A fitted model's guesses for possibly hypothetical materials (not calculations)

We ran ML-r2SCAN+rVV10 with HSE06 band edges on InSe monolayer/Ir(100) (remark: this method failed a lab check) and found that its electron barrier is 0.8 eV.